Approximate values: calculated results with some random noise added.

The metastable (0/-) level relative to the valence band maximum that approximate r2SCAN assigns to a defect pair of Li on the Zn site and N on the O site in zinc monoxide (ZnO) is about 0.1 eV.
Our approximate r2SCAN estimate of the solute-vacancy binding energy (positive when binding is favorable) for v_{Nb}-mediated Sn_{Nb} diffusion in columbium (Nb) is 0.39 eV.
Q: What is the approximate HSE06 ΔE vs. main interface site (Ge site, atomic layer 1 of Ge) for substitutional Al on Ge or Si sites at the Ge/Si0.25Ge0.75(001) interface (1.59×10¹⁴ per cm²) (remark: the alloy is an ordered stand-in)? A: about 0.0 eV.
The mean segregation energy ΔE_seg per point defect obtained with approximate r2SCAN (Ansatz, on a learned potential's structure, mesh ang: 32) for the Cu Σ11(113) grain boundary with S substituted at the tight site is about -0.10 eV.
